Machine-learning estimates, not calculations

* SrZn2As2(10-11) deposited on RbSmSe2(10-11): ML-estimated r2SCAN+rVV10 work of separation 0.55 J/m²
* ZnTe(110) deposited on Ge3N4(10-10): ML-estimated r2SCAN+rVV10 work of separation 1.41 J/m²
* YSi(111) deposited on TiGa3(101): ML-estimated r2SCAN+rVV10 work of separation 2.26 J/m²
* FeNi3(100) deposited on Co2MnGe(111): ML-estimated r2SCAN+rVV10 work of separation 4.96 J/m²